La0.5Bi0.5InO3/SrSnO3 heterostructure on KNbO3(001) by an ML model of a dielectric-dependent hybrid with spin–orbit coupling (remark: this method failed a lab check) => hole barrier from the first layer into the second 1.50 eV
In0.25Ga0.75As0.3125Sb0.6875/Al0.3125Ga0.6875Sb heterostructure on GaSb(001) by ML-HSE06 with spin–orbit coupling (remark: this method failed a lab check) => hole barrier from the first layer into the second 0.04 eV
NbScRuLa in F-43m by ML-r2SCAN => bulk modulus 98 GPa
CsAsO3 in R3m by ML-r2SCAN (remark: without LO-TO splitting) => top optical phonon 901 cm⁻¹
amorphous Sn55Si24Ca21 oxide by ML-r2SCAN (remark: a learned potential made the glass) => static dielectric constant 11.5
Ba2Sr3La4O13 in R-3 by ML-r2SCAN => predicted band gap 3.13 eV
Ge8P32Se16Te44 glass by ML-r²SCAN+rVV10 (remark: a learned potential made the glass) => density 4.65 g/cm³
Mn3V6O11 in P-3m1 by ML-r2SCAN => electronic permittivity by r2SCAN 6.24
GaAs0.375Sb0.625/In0.75Al0.25As0.4375P0.5625 on AlAs0.55Sb0.45(001) by ML-HSE06 with spin–orbit coupling (remark: this method failed a lab check) => electron barrier from the first layer into the second -0.09 eV
BiSr2NaO5 in P4/mmm, (111) surface plane by ML-r2SCAN => surface energy 0.75 J/m²
MoO(SO4) in P2_1/m by ML-PBEsol => shear modulus 39.1 GPa
MnGa2Se3S in P1, interstitial S by ML-r²SCAN+rVV10 with HSE06 band edges (remark: further charges may be stable) => transition level above valence band (0/-1) 2.15 eV
amorphous Y0.8Al0.2O1.5/GaSb gate stack by ML-r²SCAN with hybrid band edges (remark: a learned potential made the glass; this method failed a lab check) => electron barrier 2.23 eV
platinum diselenide in P4_2/mnm by ML-r2SCAN => mean linear thermal expansion at 300 K 7.2 ppm/K
YOF (0001) (rhombohedral oxyfluoride structure)/Tl (0001) interface by ML-r²SCAN+rVV10 with HSE06 band edges => electron barrier 2.44 eV
TiV2C3 in C2/m, (111) surface by ML-r2SCAN => surface energy 1.79 J/m²